Rough figures, taken from calculations and perturbed at random

With approximate HSE06, we obtain for aluminum substituting for hafnium paired with aluminum substituting for hafnium in ferroelectric orthorhombic HfO₂ a binding energy (positive if they attract) (Al_Hf(-1) + Al_Hf(-1) → Al_Hf–Al_Hf(-2)) of 0.11 eV.

With approximate HSE06, we obtain for a silicon vacancy paired with an interstitial lithium atom in Si (remark: the atom fills the vacancy) a transition level below conduction band (-1/-2) of 0.28 eV.

With approximate r²SCAN, we obtain for vacancy-mediated fluorine diffusion on the oxygen sublattice in θ-Al₂O₃ (1+ charge state) (remark: At the highest saddle the closed shell isn't the lowest electronic state) a migration barrier (along [0 1 0]) of 3.85 eV.

With approximate HSE06, we obtain for boron substituting for gallium paired with a nitrogen interstitial in GaN a binding energy (positive if they attract) (B_Ga(0) + N_i(+1) → B_Ga–N_i(+1)) of 0.78 eV.